compound, symmetry, case, functional, energy to exchange two nearby atoms [eV]
CrMo6W, "P4/mmm, no. 123", "single Cr ↔ W site swap, charge: 0", ML-DFT (r2SCAN), -0.3
CoPt2Se6, "C2/m, no. 12", "single Co ↔ Pt site swap, charge: 0", ML-r2SCAN+rVV10, 0.1
CuTi3Se6, R-3, "Ti and Cu on each other's sites, charge: 0", ML-DFT (r2SCAN), 1.0
BiSeSn, "Pnna, no. 52", "single Bi ↔ Sn site swap, charge: 0", ML-r2SCAN+rVV10, 0.4
Ca2Co3O8, "P2/c, no. 13", "single Co ↔ O site swap, charge: 0", ML-r2SCAN+U, 6.6
NiS2Zr, "R3m, no. 160", "single S ↔ Zr site swap, charge: 0", ML-r2SCAN+rVV10, 7.4
BaCaMgSb2, "Cmc21, no. 36", "single Ba ↔ Mg site swap, charge: 0", ML-r2SCAN+rVV10, 2.6
ordered MnSe0.2S0.8, "I4/mmm, no. 139", "single S ↔ Se site swap, charge: 0", ML-DFT (r2SCAN), 0.0